Estimates, from a fitted model

Columns: ML-estimated electron effective mass [m₀]; ML-estimated band gap [eV]
AlP6N11: 1.08 5.02
HgSb2Se4: 0.251 1.05
RbRhS2: 0.54 1.46